Surrogate-model predictions

{"compound": "cubic FeSi(110)/cubic PbTe(100) interface", "method": "estimated r2SCAN+rVV10", "work of separation [J/m²]": 1.16}